GeK$_2$S$_{10}$Tl$_2$ [No. 15] | ML-HSE06 | predicted energy gap 2.63 eV
Ca2YVO6 [P21/m], (12-1) surface, from the bulk band edges | ML-r2SCAN | valence band maximum below the vacuum level 6.32 eV
ordered Ba$_2$Sn$_{0.125}$Ge$_{0.875}$ [No. 115] | ML-r2SCAN (remark: without LO-TO splitting) | top zone-centre optical mode 140 1/cm
Ni2Ge on 6H-SiC(0001) | ML-r2SCAN | interface energy per unit area 1.45 J m-2
Ho6ErS8 [Fm-3m] | ML-r2SCAN+rVV10 | plasma energy ħω_p 4.75 eV
Bi$_4$IO$_4$Sb [No. 12], (100) face | ML-r2SCAN | valence band maximum below the vacuum level 4.65 eV
Ta$_{0.67}$Si$_{0.2}$Zr$_{0.13}$O$_{2.335}$ glass | ML-r2SCAN+rVV10 (remark: a learned potential made the glass) | ρ 6.26 g/cm3
Ni$_2$O$_5$W [No. 15] | ML-r2SCAN | formation energy per atom -1.71 eV per atom
Ag$_{0.5}$K$_{0.5}$NbO$_3$/La$_{0.5}$Bi$_{0.5}$Al$_{0.25}$Sc$_{0.75}$O$_3$ heterostructure, coherently strained to (001)-oriented SrHfO$_3$ | an ML model of a dielectric-dependent hybrid+SOC (remark: this method failed a lab check) | valence-band edge of K$_{0.5}$Ag$_{0.5}$NbO$_3$ above that of La$_{0.5}$Bi$_{0.5}$Al$_{0.25}$Sc$_{0.75}$O$_3$ -0.20 eV
R-3m Bi(0001) on P-3m1 CaMg2Bi2(0001) | ML-r2SCAN+rVV10 (remark: this method failed a lab check) | ideal work of separation (W$_{sep}$) 0.49 J m-2
hexagonal Dy(10$\bar{1}$0)/tetragonal HfO$_2$(001) interface | ML-r2SCAN+rVV10 with HSE06 band edges (remark: this method failed a lab check; 4f levels left out) | n-type Schottky barrier 1.25 eV
CaF$_{12}$V$_2$ [No. 2] | ML-r2SCAN+rVV10 | predicted energy gap 3.40 eV
C8H6Br2O [Cmm2] | ML-r2SCAN+rVV10 | predicted energy gap 3.33 eV
a-SiO$_2$/mercury oxide/a-HfO$_2$ heterostructure with an interlayer cation sheet density of 3.6×10¹⁴ cm⁻² | ML-r2SCAN (remark: a learned potential made the glass; this method failed a lab check; the HfO2 is largely crystalline) | change in threshold voltage -0.661 V
F$_7$Mg$_2$Tl$_3$ [No. 139] | ML-r2SCAN | conduction-band effective mass 0.55 mₑ
As$_3$HfZr$_2$ [No. 148] | ML-r2SCAN | electrical resistivity at 300 K 36.6 uOhm cm